- MnHfV2O6 (P-1), (001) surface, from the bulk band edges: ML-r2SCAN+U IP 4.11 eV
- Au3Cu3Pt3Sc (R-3m): ML-r2SCAN, quasi-harmonic to first order average linear CTE at room temperature (r2SCAN) 13.4 ppm/K
- Pt2SnU (P63/mmc): ML-r2SCAN meta-GGA bulk modulus 143 GPa
- monolayer SnO on NiTe2: ML-r2SCAN+rVV10 work of separation without relaxation 0.26 J/m²
- lanthanum scandate (LaScO3) (R-3), at 300 kelvin: ML-r2SCAN meta-GGA isotopically pure lattice thermal conductivity 4.1 W/m-K
- IO8Sc2Y (Cmmm): ML-HSE06 hybrid DFT estimated VBM–CBM gap 3.51 eV
- Si1−xSnx (x = 0.125)–AlxGa1−xAs (x = 0.5) heterointerface on Si0.5Ge0.5(001): ML-HSE06 + SOC (remark: this method failed a lab check) Ec(Al0.5Ga0.5As) - Ec(Si0.875Sn0.125) 0.49 eV
- EuSr2La9Cu6N12 (Amm2): ML-r2SCAN meta-GGA bulk modulus 108 GPa
- cubic C(110)/Ca2SnO4(010) stack: ML-r2SCAN+rVV10 (remark: this method failed a lab check) ideal work of separation 2.15 J/m²
- Sn in Mo at 450 K: ML-r2SCAN meta-GGA Gibbs energy of GB segregation -0.95 eV
- Ge0.67Y0.17Mg0.08Ti0.08O1.84 glass: ML-r2SCAN meta-GGA (remark: a learned potential made the glass) per-atom formation energy -2.49 eV/atom
- Ge0.67W0.21Zn0.12O2.09 glass: ML-r2SCAN meta-GGA (remark: a learned potential made the glass) static dielectric constant ε0 7.27